According to ML-r²SCAN+rVV10, amorphous Sb80Zn20 (remark: a learned potential made the glass) has an E of 37.2 GPa.

According to ML-r2SCAN, CuAu8Sn2 (Immm) has a predicted band gap of 0.00 eV.